1. Ca2Ac3Sb3O14 [R-3m, rhombohedral]: ML-r2SCAN effective mass of electrons 0.40 m_e
2. β-(InxGa1−x)2O3 (x = 0.25)–β-(InxGa1−x)2O3 (x = 0.125) heterointerface, coherently strained to (010)-oriented β-Al0.25In0.25Ga1.5O3: an ML model of a dielectric-dependent hybrid + SOC (remark: this method failed a lab check) CBO (β-In0.25Ga1.75O3 − β-In0.5Ga1.5O3) 0.24 eV